# Predictions of a model fitted to DFT for possibly hypothetical materials (not calculations)

hexagonal Ru(0001)/tetragonal Ba2CaWO6(110) stack
functional: ML-r²SCAN+rVV10
remark: this method failed a lab check
work of separation per unit area: 1.5 J/m^2

Ba4B6O13 [I-43m]
functional: an ML model of a calculation of effective masses (r²SCAN on HSE06's structure, without spin-orbit coupling)
average effective mass of holes: 8 mₑ

Sr4GeP4 [P-43n]
functional: ML-r²SCAN+rVV10
predicted energy band gap: 1.4 eV

Pd(001) on CaTiO3(100) (orthorhombic perovskite structure)
functional: ML-r²SCAN+rVV10 with HSE06 band edges
n-type Schottky barrier height: 0.6 eV

Fe3IrNi2 [Cmmm, No. 65], V_Ir^{0}, Ir-rich
functional: ML-r2SCAN
formation energy: 2.1 eV

YAuTe2 [Ima2], (100) surface
functional: ML-r²SCAN+rVV10
surface energy per unit area: 0.5 J/m^2

BaGa4Mg [P21/c, No. 14]
functional: ML-r2SCAN
predicted energy band gap: 0.0 eV

AgCu3O2 [R-3m, No. 166], V_Ag
functional: ML-r²SCAN with HSE06 band edges
remark: further charges may be stable
(0/-) charge transition level above the VBM: 0.1 eV

As5Ni8Sb [I-4, No. 82]
functional: ML-r2SCAN
rigidity modulus: 45 GPa

W5Si3-structured W5Si3(101) covered by Ir(111)
functional: ML-r²SCAN+rVV10
remark: this method failed a lab check
interface separation energy: 5.0 J/m^2

BaSc2(SeO3)4 [P-1]
functional: ML-r²SCANh
electronic contribution to the dielectric constant: 3.2

In2K5O35P10Yb3(10-1) surface [Cc, No. 9]
functional: ML-r²SCAN+D4
surface energy per unit area: 0.7 J/m^2